Estimates from a network trained on simulations for real and hypothetical materials.

ML-r2SCAN+rVV10 run on CdZnInOF5 [P1] finished: heat of formation = -2.42 eV per atom
ML-DFT-HSE06 run on monoclinic Lu2 O8 Pb1 Zr2 [#4] finished: heat of formation = -3.19 eV per atom